Surrogate-model predictions

R-3m RbTmO2 (0001) covered by F-43m CdS (100) | estimated r2SCAN+rVV10 | separation work: 0.4 J/m^2
Pnma Ru2Si (100) covered by I4/mcm Cr5B3 (112) | estimated r2SCAN+rVV10 | separation work: 5.63 J/m^2
Pm-3m Ti3AlN(110) on P-4m2 Ga2AsP(112) [zincblende (110)] | estimated r2SCAN+rVV10 (remark: this method failed a lab check: work of separation) | separation work: 2.95 J/m^2
Im-3m W(100) on P4/mmm TaRu(111) | estimated r2SCAN+rVV10 | separation work: 5.79 J/m^2
R-3m LaCuO2 (01-12) covered by I4/mmm Ba3In2O6 (001) | estimated r2SCAN+rVV10 | separation work: 0.78 J/m^2
P63/mmc Na3Sb (0001) covered by P63/mmc BaAgP (0001) | estimated r2SCAN+rVV10 | separation work: 1 J/m^2
P63/mmc MgMoN2 (0001) covered by R-3c InF3 (01-12) | estimated r2SCAN+rVV10 | separation work: 2.81 J/m^2
Pm-3m YbIn (111) covered by Fm-3m Co (111) | estimated r2SCAN+rVV10 | separation work: 2.63 J/m^2
I4/mmm Nd2O2Te (103) covered by R-3m TlBiTe2 (0001) | estimated r2SCAN+rVV10 | separation work: 0.37 J/m^2
P-421m BaS3 (001) covered by Fm-3m HfC (100) | estimated r2SCAN+rVV10 (remark: this method failed a lab check: work of separation) | separation work: 1.01 J/m^2
R-3c Ni3C (10-14) covered by I4/m Nb5Se4 (110) | estimated r2SCAN+rVV10 | separation work: 2.38 J/m^2
R-3 NiTiO3(0001) on Fd-3m C(100) | estimated r2SCAN+rVV10 | separation work: 2.29 J/m^2
Cmcm Pd3S(001) on Fm-3m BaF2(110) | estimated r2SCAN+rVV10 (remark: this method failed a lab check: work of separation) | separation work: 0.6 J/m^2
P63/mmc Nb2AlC (0001) covered by I4/m Zr5Te4 (110) | estimated r2SCAN+rVV10 | separation work: 2.36 J/m^2
Fm-3m ZrO2 (110) covered by I4/mmm TiAl3 (112) | estimated r2SCAN+rVV10 (remark: this method failed a lab check: work of separation) | separation work: 1.54 J/m^2
Fm-3m CaO (100) covered by R-3c Ga2O3 (10-11) | estimated r2SCAN+rVV10 | separation work: 1.2 J/m^2
Fm-3m YSe(100) on P42/mnm IrO2(110) | estimated r2SCAN+rVV10 | separation work: 3.48 J/m^2
Fm-3m NaI (100) covered by Pm-3m AuZn (110) | estimated r2SCAN+rVV10 (remark: this method failed a lab check: work of separation) | separation work: 0.41 J/m^2
P-6m2 WC (10-10) covered by Pmmn RuB2 (001) | estimated r2SCAN+rVV10 | separation work: 3.83 J/m^2
Pm-3m SrTiO3 (100) covered by Pa-3 RuS2 (100) | estimated r2SCAN+rVV10 | separation work: 0.93 J/m^2
Fd-3m ZrMo2 (100) covered by Cmcm ZrSi (010) | estimated r2SCAN+rVV10 | separation work: 4.23 J/m^2
Pn-3m Ag2O (100) covered by Fd-3m LiZn (100) | estimated r2SCAN+rVV10 (remark: this method failed a lab check: work of separation) | separation work: 3.21 J/m^2
I4/mmm Ba2PbO4 (112) covered by P-3m1 Zr5Te6 (10-10) | estimated r2SCAN+rVV10 (remark: this method failed a lab check: work of separation) | separation work: 2.49 J/m^2
P4/mmm MnPd (001) covered by P63/mmc Ti3SiC2 (0001) | estimated r2SCAN+rVV10 | separation work: 3.98 J/m^2